Machine-learning estimates, not calculations

According to ML-estimated HSE06, S on O's site next to interstitial Cu in α-Al2O3 (remark: shallow levels aren't counted) has a +2/+1 thermodynamic level (from VBM) of 2.83 eV.

At the estimated HSE06 level, the Zn-on-Ga substitution immediately neighbouring Al substituting for In in InGaZnO4 [P2/m] (an ordered alloy) (remark: shallow levels aren't counted) shows a 0/-1 transition level relative to the CBM (downward) of 2.28 eV.

According to ML-estimated HSE06, Na on the B site next to a H interstitial in cubic BN has a defect-pair binding energy for Na_B(-2) + H_i(+1) → Na_B–H_i(-1) of 3.75 eV.

At the ML-r2SCAN level, interstitially diffusing W in charge state 0 in GaAs (zinc-blende) shows a migration barrier of 1.38 eV.